Output of a DFT surrogate for known or invented materials (not calculations)

ML-r²SCAN run on cubic Al8As7N (F-43m), As_Al + Al_As antisite pair, charge: 0 finished: defect formation energy E_form of a closely spaced antisite pair = 3.07 eV